# Estimates from a network trained on simulations for real and hypothetical materials (not first-principles results)

ML-r²SCAN predicts that a RuV gate on a-Al2O3 (remark: a learned potential made the glass; this method failed a lab check) has an effective work function (EWF) of 4.14 eV.
ML-r²SCAN gives a Mn3In gate on a-HfSiO4, with 2 interfacial O atoms per nm² (remark: a learned potential made the glass; this method failed a lab check) an effective work function (EWF) of 4.64 eV.
ML-r²SCAN predicts that a largely disordered AlMg gate on a-HfSiO4, with 2 interfacial O atoms per nm² (remark: a learned potential made the glass; this method failed a lab check) has an effective work function (EWF) of 3.69 eV.
ML-r²SCAN predicts that GaTa on amorphous Al2O3 with 2 O/nm² between them (remark: a learned potential made the glass; this method failed a lab check) has an effective work function (EWF) of 4.41 eV.
ML-r²SCAN gives AuIn on amorphous HfO2 (remark: a learned potential made the glass; this method failed a lab check) an effective work function (EWF) of 4.08 eV.
ML-r²SCAN gives NbMg on amorphous Al2O3 (remark: a learned potential made the glass; this method failed a lab check) an effective work function (EWF) of 3.43 eV.
ML-r²SCAN predicts that a V3Nb gate on a-HfO2, with 4.5 interfacial O atoms per nm² (remark: a learned potential made the glass; this method failed a lab check) has an effective work function (EWF) of 3.91 eV.
ML-r²SCAN predicts that a Cu3Ir gate on a-ZrO2 (remark: a learned potential made the glass; this method failed a lab check) has an effective work function (EWF) of 4.21 eV.
ML-r²SCAN gives a crystalline MoVOs2 gate on a-Al2O3, with 4.5 interfacial O atoms per nm² (remark: a learned potential made the glass; this method failed a lab check) an effective work function (EWF) of 4.85 eV.
ML-r²SCAN predicts that Cd3Ni on amorphous SiO2 (remark: a learned potential made the glass; this method failed a lab check) has an effective work function (EWF) of 3.80 eV.
ML-r²SCAN gives a Ca3Tc gate on a-ZrO2 (remark: a learned potential made the glass; this method failed a lab check) an effective work function (EWF) of 3.55 eV.
ML-r²SCAN gives a MoNb gate on a-Al2O3, with 4.5 interfacial O atoms per nm² (remark: a learned potential made the glass; this method failed a lab check) an effective work function (EWF) of 4.34 eV.
ML-r²SCAN gives a crystalline Ti3TaN4 gate on a-SiO2 (remark: a learned potential made the glass; this method failed a lab check) an effective work function (EWF) of 3.48 eV.
ML-r²SCAN predicts that largely disordered Tl3Ni on amorphous Al2O3 (remark: a learned potential made the glass; this method failed a lab check) has an effective work function (EWF) of 3.79 eV.
ML-r²SCAN gives a crystalline Ti3ZrN4 gate on a-HfSiO4 (remark: a learned potential made the glass; this method failed a lab check) an effective work function (EWF) of 3.84 eV.
ML-r²SCAN predicts that crystalline Mg on amorphous Al2O3 with 2 O/nm² between them (remark: a learned potential made the glass; this method failed a lab check) has an effective work function (EWF) of 3.17 eV.
ML-r²SCAN predicts that a largely disordered SrTi gate on a-Al2O3 (remark: a learned potential made the glass; this method failed a lab check) has an effective work function (EWF) of 3.16 eV.
ML-r²SCAN gives a Nb3Ba gate on a-HfO2, with 4.5 interfacial O atoms per nm² (remark: a learned potential made the glass; this method failed a lab check) an effective work function (EWF) of 3.33 eV.
ML-r²SCAN gives crystalline Zr3MoC4 on amorphous HfO2 (remark: a learned potential made the glass; this method failed a lab check) an effective work function (EWF) of 4.15 eV.
ML-r²SCAN gives a crystalline Ta3NbN4 gate on a-HfO2, with 7 interfacial O atoms per nm² (remark: a learned potential made the glass; this method failed a lab check) an effective work function (EWF) of 5.18 eV.
ML-r²SCAN predicts that a largely disordered Au3Al gate on a-ZrO2 (remark: a learned potential made the glass; this method failed a lab check) has an effective work function (EWF) of 4.18 eV.
ML-r²SCAN gives a PbTc gate on a-SiO2 (remark: a learned potential made the glass; this method failed a lab check) an effective work function (EWF) of 3.93 eV.
ML-r²SCAN predicts that a crystalline Ti3TaC4 gate on a-ZrO2, with 7 interfacial O atoms per nm² (remark: a learned potential made the glass; this method failed a lab check) has an effective work function (EWF) of 3.70 eV.
ML-r²SCAN gives AuPd on amorphous Al2O3 with 7 O/nm² between them (remark: a learned potential made the glass; this method failed a lab check) an effective work function (EWF) of 6.49 eV.
ML-r²SCAN predicts that a Nb3Be gate on a-HfO2, with 4.5 interfacial O atoms per nm² (remark: a learned potential made the glass; this method failed a lab check) has an effective work function (EWF) of 3.95 eV.
ML-r²SCAN predicts that a BeNb gate on a-HfO2, with 7 interfacial O atoms per nm² (remark: a learned potential made the glass; this method failed a lab check) has an effective work function (EWF) of 3.94 eV.
ML-r²SCAN gives a crystalline HfAlC2 gate on a-Al2O3 (remark: a learned potential made the glass; this method failed a lab check) an effective work function (EWF) of 3.64 eV.
ML-r²SCAN gives crystalline Mo3AlC4 on amorphous HfO2 (remark: a learned potential made the glass; this method failed a lab check) an effective work function (EWF) of 4.03 eV.
ML-r²SCAN predicts that crystalline TiAlN2 on amorphous HfO2 with 7 O/nm² between them (remark: a learned potential made the glass; this method failed a lab check) has an effective work function (EWF) of 5.55 eV.
ML-r²SCAN gives a PbPt gate on a-HfO2, with 7 interfacial O atoms per nm² (remark: a learned potential made the glass; this method failed a lab check) an effective work function (EWF) of 5.44 eV.
ML-r²SCAN gives Au3V on amorphous Al2O3 with 2 O/nm² between them (remark: a learned potential made the glass; this method failed a lab check) an effective work function (EWF) of 5.08 eV.
ML-r²SCAN gives Ni3Tc on amorphous ZrO2 with 7 O/nm² between them (remark: a learned potential made the glass; this method failed a lab check) an effective work function (EWF) of 5.18 eV.